Estimated by a model fitted to DFT

formula, symmetry, case, method, result
cubic indium oxide, -, (Ga_In–Liᵢ) defect complex, ML-estimated DFT-HSE06, binding energy (positive if they attract) (between neutral defects) 0.21 eV
wurtzite gallium nitride, -, (As_N–Hf_Ga) defect complex, estimated DFT-HSE06, binding energy (positive if they attract) (Fermi level at mid-gap) -0.17 eV
ferroelectric orthorhombic hafnium oxide, -, (Ag_Hf–V_Hf) defect complex, ML-predicted DFT-HSE06, binding energy (positive if they attract) (Ag_Hf(-2) + v_Hf(0) → Ag_Hf–v_Hf(-2)) 1.18 eV
4H-SiC, P63mc, B on Si's site next to N on Si's site, surrogate DFT-HSE06, binding energy (positive if they attract) (between neutral defects) 2.39 eV
BN, F-43m, Hf on B's site next to I on N's site, ML-DFT-HSE06, binding energy (positive if they attract) (between neutral defects) 2.21 eV
diamond cubic Si, Fd-3m, Ga on Si's site next to Pd on Si's site, ML-predicted DFT-HSE06, binding energy (positive if they attract) (Ga_Si(-1) + Pd_Si(+1) → Ga_Si–Pd_Si(0)) 0.8 eV
α-quartz silica, "P3₂21, no. 154", (C_Si–Na_Si) defect complex, ML-estimated DFT-HSE06, binding energy (positive if they attract) (C_Si(0) + Na_Si(-1) → C_Si–Na_Si(-1)) 1.72 eV
beta-Si3N4, P63/m, Sn on Si's site next to a vacancy of Si, ML-DFT-HSE06, binding energy (positive if they attract) (Sn_Si(0) + v_Si(-4) → Sn_Si–v_Si(-4)) 0.65 eV
α-Al2O3, R-3c, Be on Al's site next to Nb on Al's site, ML-predicted DFT-HSE06, binding energy (positive if they attract) (Be_Al(0) + Nb_Al(+2) → Be_Al–Nb_Al(+2)) 0.39 eV
MgO, Fm-3m, Cl on O's site next to interstitial C, ML-predicted DFT-HSE06, binding energy (positive if they attract) (Cl_O(+1) + C_i(+1) → Cl_O–C_i(+2)) -0.48 eV
ordered Hf₀.₅Zr₀.₅O₂, "Pc, no. 7", "(P_O–Sc_Zr) defect complex, an ordered alloy", surrogate DFT-HSE06, binding energy (positive if they attract) (between neutral defects) 2.55 eV
rhombohedral LaAlO3, R-3c, "interstitial Cl next to interstitial vanadium (V, which isn't a vacancy)", estimated DFT-HSE06, binding energy (positive if they attract) (Cl_i(-1) + vanadium_i(+1) → Cl_i–vanadium_i(0)) 0.86 eV
diamond-cubic germanium, -, (C_Ge–Coᵢ) defect complex, ML-predicted DFT-HSE06, binding energy (positive if they attract) (Fermi level at the conduction band's bottom) -0.01 eV
hexagonal lanthanum oxide, -, (Cu_La–Sr_La) defect complex, ML-DFT-HSE06, binding energy (positive if they attract) (Cu_La(-1) + Sr_La(-1) → Cu_La–Sr_La(-2)) 0.1 eV
wurtzite zinc oxide, -, (C_O–N_O) defect complex, ML-estimated DFT-HSE06, binding energy (positive if they attract) (C_O(0) + N_O(-1) → C_O–N_O(-1)) 0.46 eV
tetragonal tin monoxide, -, (Si_O–Y_Sn) defect complex, estimated DFT-HSE06, binding energy (positive if they attract) (Fermi level at mid-gap) 0.16 eV